Task: estimate the ML-r²SCAN+U result for Na2BaCoV2O8 (space group P-3, trigonal).
Answer: predicted smallest direct band-gap energy E_g,dir 2.98 eV